Predictions of a model fitted to DFT for materials that may not exist.

Compound; Symmetry; Functional; Onset of direct absorption at 10 per μm [eV]
SrHClF2; P21/m; ML-r²SCAN shifted to the HSE06 gap; 8.19
Rb2Ge2SeTe; Amm2; ML-r²SCAN+rVV10 shifted to the HSE06 gap; 2.09
RaCo2P2O8; P-3; ML-r²SCAN+rVV10 shifted to the HSE06 gap; 5.97
LiGeBSe4; I-4; ML-r²SCAN shifted to the HSE06 gap; 3.30
InNaTl2F6; Fm-3m; ML-r²SCAN shifted to the HSE06 gap; 5.77
MgO2; P42/mnm; ML-r²SCAN shifted to the HSE06 gap; 7.02
Ga2Au3F9; R-3c; ML-r²SCAN shifted to the HSE06 gap; 3.72
FeSb2O3Cl2; P-1; ML-r²SCAN+U+rVV10 shifted to the HSE06 gap; 4.37
C5H3NI2; P63; ML-r²SCAN shifted to the HSE06 gap; 3.85
Ca3SrGe2; Pmc21; ML-r²SCAN shifted to the HSE06 gap; 1.64
Zr9Si7O32; I-42m; ML-r²SCAN shifted to the HSE06 gap; 6.40
Tc2O7; Pbca; ML-r²SCAN+rVV10 shifted to the HSE06 gap; 4.12
GaTa(AsO4)2(SO4); Cc; ML-r²SCAN shifted to the HSE06 gap; 5.73
Ti8Sn5O23; P2; ML-r²SCAN shifted to the HSE06 gap; 2.88
AlOBr; P4/nmm; ML-r²SCAN shifted to the HSE06 gap; 6.85
Be2MgS3; Cmc21; ML-r²SCAN shifted to the HSE06 gap; 5.93
Ag20H24Co6NiO4; P-1; ML-r²SCAN+rVV10 shifted to the HSE06 gap; 2.46
HfNa2S3; C2/m; ML-r²SCAN shifted to the HSE06 gap; 3.62
Hg3Tc2HfI6Br12; P-31m; ML-r²SCAN+U+rVV10 shifted to the HSE06 gap; 2.52
MnKRbBr4; P21/m; ML-r²SCAN+U+rVV10 shifted to the HSE06 gap; 5.70
SnSrS2; Pmn21; ML-r²SCAN+rVV10 shifted to the HSE06 gap; 2.07
PtTlRbSO; Cmce; ML-r²SCAN+rVV10 shifted to the HSE06 gap; 2.06
C8H9VO4S; P-1; ML-r²SCAN+rVV10 shifted to the HSE06 gap; 3.09
K2UPaS6; P21/c; ML-r²SCAN+rVV10 shifted to the HSE06 gap; 2.36
Cd3Se2S; P3m1; ML-r²SCAN+rVV10 shifted to the HSE06 gap; 3.14
Rb2Sb2S6; Immm; ML-r²SCAN+rVV10 shifted to the HSE06 gap; 2.66
GaKFr2Cl6; Fm-3m; ML-r²SCAN shifted to the HSE06 gap+SOC; 5.99
Ni4Cu2Zr9O22; P-1; ML-r²SCAN shifted to the HSE06 gap+SOC; 2.63
Al12Ni4Ca14O35; F23; ML-r²SCAN shifted to the HSE06 gap; 4.24
Si3H11IN2; P21/c; ML-r²SCAN+rVV10 shifted to the HSE06 gap; 5.64
Ga7Ba5O15; P21/c; ML-r²SCAN shifted to the HSE06 gap; 4.76
Sc4Te3S3; Cm; ML-r²SCAN+rVV10 shifted to the HSE06 gap; 2.09